Estimated by a model fitted to DFT

ML-predicted r2SCAN+rVV10 predicts that the Co(0001)–cuprite-structured Cu2O(111) interface (remark: this method failed a lab check: a work of adhesion's change between two substrates) has a separation work of 2.32 J m⁻².

ML-predicted r2SCAN+rVV10 predicts that P-6m2 MoC(10-10) on F-43m YNiSb(110) (remark: this method failed a lab check: work of separation) has an ideal work of separation (W_sep) of 3.03 J m⁻².

ML-predicted r2SCAN+rVV10 gives CuGaSe2(110) (I-42d) with a SrNbO3(010) (Pnma) overlayer (remark: this method failed a lab check: work of separation) an ideal work of separation (W_sep) of 1.19 J m⁻².

ML-predicted r2SCAN+rVV10 gives Pm-3m PdCu3(100) on Pm-3m VRh3(100) an ideal work of separation (W_sep) of 5.02 J m⁻².

ML-predicted r2SCAN+rVV10 gives InSe(0001) (R3m) with a KLaTe2(0001) (R-3m) overlayer an ideal work of separation (W_sep) of 0.17 J m⁻².

ML-predicted r2SCAN+rVV10 gives NdCd(100) (Pm-3m) with a Hf5Si3(10-10) (P6_3/mcm) overlayer an ideal work of separation (W_sep) of 2.89 J m⁻².

ML-predicted r2SCAN+rVV10 predicts that PdGe(111) (Pnma) with a Ti2Se(100) (Pnnm) overlayer has an ideal work of separation (W_sep) of 2.77 J m⁻².

ML-predicted r2SCAN+rVV10 gives ErMg(110) (Pm-3m) with a HfW2(110) (Fd-3m) overlayer an ideal work of separation (W_sep) of 3.74 J m⁻².

ML-predicted r2SCAN+rVV10 gives R-3m Bi3Se4(0001) on I-42m Cu2CdSnTe4(101) (remark: this method failed a lab check: work of separation) an ideal work of separation (W_sep) of 0.37 J m⁻².

ML-predicted r2SCAN+rVV10 gives BiO2(100) (C2/c) with a ZrO2(110) (Fm-3m) overlayer an ideal work of separation (W_sep) of 1.29 J m⁻².

ML-predicted r2SCAN+rVV10 predicts that BaZnF4(010) (Cmc2_1) with an YSi2(10-10) (P6/mmm) overlayer (remark: this method failed a lab check: work of separation) has an ideal work of separation (W_sep) of 0.43 J m⁻².

ML-predicted r2SCAN+rVV10 gives Cmcm ScGe(010) on Cmcm TlI(111) (remark: this method failed a lab check: work of separation) an ideal work of separation (W_sep) of 0.58 J m⁻².